Estimates, from a fitted model

# ML-estimated formation energy [eV/atom]; ML-estimated mean atomic volume [Å³ per atom]
BrCl4EuPo2S -1.15, 29.5
Fe4UW -0.05, 13.69
K3UO3N -2.15, 18.47
K4O5U -2.53, 18.04
IPa2 -0.54, 27.5
Sc3U2 -0.03, 24.1
ThNBr -2.23, 21.6
CuO3Pu -2.40, 12.32
O7Te2U -1.99, 15.43
Co10ErPdTlU2 -0.22, 14.16
Th0.76Ce0.24O2 -4.08, 14.39
Ba6NaPuRb2 -0.05, 59.7
La0.6U0.4 (R-3m) 0.02, 31.9
I4Pa -1.15, 40.0
O16Rb6Si2U3 -2.98, 17.14
Th0.11Ti0.89O2 -3.37, 11.17
NaThBrCl4 -2.30, 28.6
Fe2O6U -2.42, 11.74